Machine-learning estimates, not calculations

estimated DFT (r2SCAN) run on 3C-SiC, F–vacancy pair moving on the Si sublattice, q = -1 finished: migration barrier = 5.82 eV